crystal  method  result
Zn2V2O7(110) [C2/m]/ZrCoBi(100) [F-43m] heterointerface  ML-r²SCAN+rVV10 with HSE06 band edges  VBM of Zn2V2O7 relative to ZrCoBi -2.70 eV
CrGeTe3(0001) [R-3]/InSe(0001) [P63/mmc] heterointerface  ML-r²SCAN+rVV10 with HSE06 band edges  VBM of CrGeTe3 relative to InSe 0.44 eV
CaMoO4(001) [I41/a]/BaAu2O4(112) [I41/a] heterointerface  ML-r²SCAN+rVV10 with HSE06 band edges  VBM of CaMoO4 relative to BaAu2O4 -1.68 eV
CaMg2Bi2(0001) [P-3m1]/La2O2Se(0001) [P-3m1] heterointerface  ML-r²SCAN+rVV10 with HSE06 band edges  VBM of CaMg2Bi2 relative to La2O2Se 2.46 eV
GeSe(100) [Pnma]/Zn2SnO4(100) [Imma] [spinel (110)] heterointerface  ML-r²SCAN+rVV10 with HSE06 band edges  VBM of GeSe relative to Zn2SnO4 2.35 eV
CdTe(111)A [F-43m]/MgO(100) [Fm-3m] heterointerface  ML-r²SCAN+rVV10 with HSE06 band edges  VBM of CdTe relative to MgO 2.16 eV
I41/amd In2S3(001) on P4mm BaTiO3(100)  ML-r²SCAN+rVV10 with HSE06 band edges  VBM of In2S3 relative to BaTiO3 1.18 eV
YScO3(100) [Pnma]/SrBr2(110) [P4/n] heterointerface  ML-r²SCAN+rVV10 with HSE06 band edges  VBM of YScO3 relative to SrBr2 -0.08 eV
SrBi2Ta2O9(100) [Cmc21]/PbSe(100) [Fm-3m] heterointerface  ML-r²SCAN+rVV10 with HSE06 band edges  VBM of SrBi2Ta2O9 relative to PbSe -3.07 eV
AgScO2(01-12) [R-3m]/Sr2Ta2O7(010) [Cmc21] heterointerface  ML-r²SCAN+rVV10 with HSE06 band edges  VBM of AgScO2 relative to Sr2Ta2O7 2.14 eV
I4/mmm Ca4As2O(001) on P21/m ZrSe3(001)  ML-r²SCAN+rVV10 with HSE06 band edges  VBM of Ca4As2O relative to ZrSe3 0.47 eV
Fm-3m Cs2PbCl6(111) on Pnma Sb2Se3(100)  ML-r²SCAN+rVV10 with HSE06 band edges  VBM of Cs2PbCl6 relative to Sb2Se3 -2.10 eV